{"compound": "Sr5Au4Zn", "space_group": "P1", "method": "ML-r²SCAN", "elastic modulus c66 [GPa]": 16.8}
{"compound": "Tl₄SnS₃", "space_group": "#140", "method": "ML-r²SCAN+rVV10", "elastic modulus c66 [GPa]": 17.8}
{"compound": "Ba₃SrAg", "space_group": "#8", "method": "ML-r²SCAN", "elastic modulus c66 [GPa]": 6.1}
{"compound": "Sc₆Cu₇SiPt", "space_group": "#12", "method": "ML-r²SCAN", "elastic modulus c66 [GPa]": 49.9}
{"compound": "Ti5Mn4Al", "space_group": "P4/mmm", "method": "ML-r²SCAN", "elastic modulus c66 [GPa]": 60.2}
{"compound": "FrFeCl₃", "space_group": "#121", "method": "ML-r²SCAN+U", "elastic modulus c66 [GPa]": 14.1}
{"compound": "HfZr₂Rh₂", "space_group": "#139", "method": "ML-r²SCAN", "elastic modulus c66 [GPa]": 63.8}
{"compound": "La₄Mn₂PtO₁₀", "space_group": "#64", "method": "ML-r²SCAN+U", "elastic modulus c66 [GPa]": 46.8}
{"compound": "BaCo₂S₄", "space_group": "#59", "method": "ML-r²SCAN", "elastic modulus c66 [GPa]": 31.9}
{"compound": "Ca2Rh4BiGe3", "space_group": "P-4m2", "method": "ML-r²SCAN", "elastic modulus c66 [GPa]": 44.5}
{"compound": "Mg2Ge3Au6Se2S6", "space_group": "P-1", "method": "ML-r²SCAN+rVV10", "elastic modulus c66 [GPa]": 16.5}
{"compound": "Zn3Cu", "space_group": "Pmmm", "method": "ML-r²SCAN", "elastic modulus c66 [GPa]": 65.2}
{"compound": "La2NiV3Ga4", "space_group": "P-4m2", "method": "ML-r²SCAN", "elastic modulus c66 [GPa]": 50.2}
{"compound": "Mg2MoO5", "space_group": "P-1", "method": "ML-r²SCAN", "elastic modulus c66 [GPa]": 43.8}
{"compound": "C24H22Br2SiN6O2", "space_group": "P-1", "method": "ML-r²SCAN+rVV10", "elastic modulus c66 [GPa]": 6.6}
{"compound": "Ag₂MnAlS₄", "space_group": "#82", "method": "ML-r²SCAN+rVV10", "elastic modulus c66 [GPa]": 22.2}
{"compound": "YbIn₂Au", "space_group": "#51", "method": "ML-r²SCAN", "elastic modulus c66 [GPa]": 33.2}
{"compound": "CZr₃O₈", "space_group": "#121", "method": "ML-r²SCAN", "elastic modulus c66 [GPa]": 84.5}
{"compound": "AgIrPtP", "space_group": "#38", "method": "ML-r²SCAN", "elastic modulus c66 [GPa]": 73.8}
{"compound": "Rh₃TiOs₈", "space_group": "#1", "method": "ML-r²SCAN", "elastic modulus c66 [GPa]": 209.2}
{"compound": "C14H16N10O8S2", "space_group": "P-1", "method": "ML-r²SCAN+rVV10", "elastic modulus c66 [GPa]": 7.9}
{"compound": "C11H8O4", "space_group": "P-1", "method": "ML-r²SCAN+rVV10", "elastic modulus c66 [GPa]": 7.4}
{"compound": "BaSrGe", "space_group": "Pnma", "method": "ML-r²SCAN", "elastic modulus c66 [GPa]": 19.0}
{"compound": "CaNiIrC₂", "space_group": "#129", "method": "ML-r²SCAN", "elastic modulus c66 [GPa]": 103.8}
{"compound": "V₁₄WMo", "space_group": "#65", "method": "ML-r²SCAN", "elastic modulus c66 [GPa]": 39.4}
{"compound": "Yb2Sc2Fe10Ge4Pd", "space_group": "Pm", "method": "ML-r²SCAN", "elastic modulus c66 [GPa]": 69.9}
{"compound": "Y₁₂Sc₈Rh₅Au₅", "space_group": "#29", "method": "ML-r²SCAN", "elastic modulus c66 [GPa]": 27.3}
{"compound": "Al2VBr8", "space_group": "P-1", "method": "ML-r²SCAN+U+rVV10", "elastic modulus c66 [GPa]": 5.2}
{"compound": "LaRhIn", "space_group": "#62", "method": "ML-r²SCAN", "elastic modulus c66 [GPa]": 28.5}
{"compound": "La₂Pd₃NiSi₄", "space_group": "#115", "method": "ML-r²SCAN", "elastic modulus c66 [GPa]": 34.3}
{"compound": "BaCaCdAs₂", "space_group": "#36", "method": "ML-r²SCAN+rVV10 and r²SCAN", "elastic modulus c66 [GPa]": 41.0}
{"compound": "SrLaS2F", "space_group": "P4/nmm", "method": "ML-r²SCAN+rVV10", "elastic modulus c66 [GPa]": 35.9}